Estimates, from a fitted model

compound | ML-estimated band gap [electron volts]
RbSbP2S6: 2.85
Ba0.98Ni0.02Ag8S5: 1.02
AlSb(TeO4)2: 4.07
Li2Cd0.9Hg0.1SiS4: 3.48
As0.2P0.8: 0.28
Sn2BiSeI5: 1.35
Er12ZnH10O24: 5.24
Rb2VAgO4: 2.85